Estimated by a model fitted to DFT

h-boron nitride, substitutional beryllium impurity at the boron site next to a substitutional zinc impurity at the boron site
functional: estimated DFT-HSE06
remark: shallow levels aren't counted
transition level above valence band (0/-1): 1.33 eV

tetragonal STO, aluminum–nitrogen defect pair (Al_Ti–N_O)
functional: ML-predicted DFT-HSE06
remark: shallow levels aren't counted
transition level above valence band (+6/+4): 0.65 eV